Surrogate-model predictions

According to ML-estimated r2SCAN+rVV10, CsCl-type NdHg(100)/body-centered tetragonal In(101) has a work per unit area to separate the interface into two free surfaces of 1.95 J m-2. At the ML-estimated r2SCAN+rVV10 level, rhombohedral B$_6$As(10$\bar{1}$1)/orthorhombic BiInO$_3$(010) shows a work per unit area to separate the interface into two free surfaces of 2.75 J m-2.